Approximate values from a learned model for real and hypothetical materials (not calculations):

Calculations on non-crystalline silicon scandium aluminum oxynitride (Sc/(Si+Sc+Al) = 0.21, Al/(Si+Sc+Al) = 0.06, N/(N+O) = 0.32) with an ML model of a learned potential yield a density of 2.83 g/cm³.
Calculations on amorphous Si–Y–Ta–O (27.4 at.% Si, 3.3 at.% Y, 2.7 at.% Ta and 66.6 at.% O) with an ML model of a learned potential yield a density of 2.85 g/cm³.
With an ML model of a learned potential, we obtain for amorphous Si54Al46 oxynitride with 22% N a density of 2.68 g/cm³.
With an ML model of a learned potential, we obtain for amorphous S37Y35Al28 oxynitride with 6% N a density of 3.78 g/cm³.
Calculations on amorphous Al48La27Si15Ta10 oxide with an ML model of a learned potential yield a density of 4.54 g/cm³.
With an ML model of a learned potential, we obtain for amorphous Sb19As21Se8S40Te12 a density of 4.16 g/cm³.
Calculations on non-crystalline Si0.09As0.37Te0.1Se0.44 with an ML model of a learned potential yield a density of 4.12 g/cm³.
With an ML model of a learned potential, we obtain for non-crystalline Si0.89Sc0.11O1.94 a density of 2.28 g/cm³.